Machine-learning estimates (not simulated directly).

We ran ML-r2SCAN on CuPb(BO3)2 in C2 and found that its hole mass is 4 m_e.
We ran ML-r²SCAN+rVV10 on C₈H₁₈Br₂N₂O₂Pb in P1̄, triclinic and found that its hole mass is 2.0 m_e.